Machine-learning estimates, not calculations

When migration of the Cl_F–V_F pair in fluorite-type calcium difluoride (3+ charge state) is calculated with surrogate r²SCAN, the migration barrier is 1.7 eV.
When migration of the Y_Sc–V_Sc pair in bixbyite scandium sesquioxide (3- charge state) is calculated with estimated HSE06, the migration barrier is 2.73 eV.
We ran surrogate HSE06 on migration of the Ag_C–V_C pair in diamond-cubic carbon (neutral charge state) and found that its migration barrier is 8.69 eV.
When migration of the K_Si–V_Si pair in 4H-carborundum (1+ charge state) is calculated with ML-r²SCAN, the migration barrier is 4.9 eV.
We ran ML-estimated r²SCAN on interstitial Mn diffusion in ordered zinc-blende SiGe (2+ charge state) and found that its migration barrier is 0.72 eV.
We ran ML-predicted r²SCAN on migration of the C_Si–V_Si pair in C54 titanium disilicide and found that its migration barrier is 0.95 eV.
We ran estimated r²SCAN on interstitial Sb diffusion in cuprite red copper oxide (1+ charge state) and found that its migration barrier is 0.49 eV.
When interstitial Ti diffusion in wurtzite zinc monoxide (4+ charge state) is calculated with surrogate r²SCAN, the migration barrier is 1.44 eV.
We ran ML-predicted r²SCAN on interstitial Pd diffusion in tetragonal zirconium(IV) oxide (1+ charge state) and found that its migration barrier is 1.81 eV.
We ran ML-r²SCAN on migration of the Pt_C–V_C pair in rock-salt titanium(IV) carbide and found that its migration barrier is 4.78 eV.
We ran ML-predicted HSE06 on interstitial La diffusion in bulk 2H-tungsten(IV) sulfide (3+ charge state) and found that its migration barrier is 1.53 eV.
When F migration by the vacancy mechanism in ZnTe [F-43m] (zinc-blende, on Te's site, paired with a vacancy of Te, charge +3) is calculated with estimated r²SCAN, the migration barrier is 1.39 eV.